These calculated values have been blurred a little, so none is exact.

Result for Ga in place of Ge or Si at the interface of Si0.75Ge0.25 on Si(110) (0.6×10¹⁴ per cm²) (remark: the alloy is an ordered stand-in), approximate r2SCAN level, segregation energy from bulk Si0.75Ge0.25: -0.04 eV.
Entry for magnesium replacing germanium or silicon at the interface between the Ge layer and the Si0.25Ge0.75(001) substrate (0.79×10¹⁴ per cm²) (remark: the alloy is an ordered stand-in): approximate r2SCAN energy change on moving the impurity from bulk germanium to the interface = about 0.07 eV.
Q: What is the approximate HSE06 segregation energy from bulk GaAs for substitutional Fe on the Ga or In site at the In0.25Ga0.75As/GaAs(001) heterointerface (1.56×10¹⁴ per cm²)? A: -0.06 eV.
For the segregation energy from bulk In0.25Ga0.75N for the fluorine interstitial at the interface between In0.25Ga0.75N and the GaN(0001) substrate (2.85×10¹⁴ per cm²), the approximate r2SCAN value is about 0.00 eV.
Approximate r2SCAN puts the energy change on moving the impurity from bulk silicon to the interface for Te in place of Ge or Si at the interface of Si0.5Ge0.5 on Si(111) (0.65×10¹⁴ per cm²) (remark: the alloy is an ordered stand-in) at about 0.1 eV.
Using approximate HSE06, we find that the energy change on moving the impurity from bulk germanium to the interface for Al incorporated on Ge or Si sites at the boundary between the Ge layer and the underlying Si(111) (1.95×10¹⁴ per cm²) is about 0.0 eV.
The approximate r2SCAN result for the energy change on moving the impurity from bulk silicon to the interface of Be incorporated on Ge or Si sites at the boundary between the Ge layer and the underlying Si(110) (0.8×10¹⁴ per cm²) is about -1.21 eV.
The predicted segregation energy from bulk Si0.5Ge0.5 for interstitial Na at the Si0.5Ge0.5/Si(110) interface (1.19×10¹⁴ per cm²) (remark: the alloy is an ordered stand-in), using approximate r2SCAN, is 0.06 eV.
Q: What is the approximate r2SCAN segregation energy from bulk GaN for substitutional Si on the Al or Ga site at the AlN/GaN(0001) heterointerface (0.71×10¹⁴ per cm²)? A: 0.35 eV.
Question: For substitutional C on the N site at the Al0.25Ga0.75N/GaN(0001) interface (2.85×10¹⁴ per cm²), what is the segregation energy from bulk Al0.25Ga0.75N in approximate HSE06? Answer: about -0.4 eV.
For substitutional Sn on the Ga or In site at the In0.25Ga0.75N/GaN(0001) heterointerface (0.95×10¹⁴ per cm²), approximate r2SCAN gives the segregation energy from bulk GaN as -0.4 eV.
The entry for Sn incorporated on Ge or Si sites at the boundary between the Ge layer and the underlying Si(110) (0.8×10¹⁴ per cm²) records the approximate r2SCAN energy change on moving the impurity from bulk silicon to the interface as about -0.02 eV.
The approximate r2SCAN data give the segregation energy from bulk InP for substitutional Se on the As or P site at the In0.5Ga0.5As/InP(001) heterointerface (0.72×10¹⁴ per cm²) as 0.0 eV.
Note on Te in place of Ge or Si at the interface of Si on Si0.75Ge0.25(001) (1.66×10¹⁴ per cm²) (remark: the alloy is an ordered stand-in): segregation energy from bulk Si0.75Ge0.25 with approximate HSE06 is -0.12 eV.
Checked the approximate r2SCAN segregation energy from bulk In0.5Al0.5P for Sn replacing Al, Ga or In at the interface of In0.5Al0.5P grown on (001) In0.5Ga0.5P (0.78×10¹⁴ per cm²) and got -0.10 eV.
Approximate r2SCAN predicts the segregation energy from bulk AlAs for substitutional O on the As site at the AlAs/GaAs(001) interface (1.56×10¹⁴ per cm²) (remark: a nearly equal site gives another shift) to be about -0.09 eV.
Applied to an interfacial S_Ge or S_Si defect in the Si0.5Ge0.5/Si(111) heterostructure (0.65×10¹⁴ per cm²) (remark: the alloy is an ordered stand-in), approximate r2SCAN gives the segregation energy from bulk Si0.5Ge0.5 as about -0.20 eV.
The approximate r2SCAN number for the segregation energy from bulk GaAs of substitutional C on the As site at the AlAs/GaAs(001) interface (0.78×10¹⁴ per cm²) is -0.50 eV.
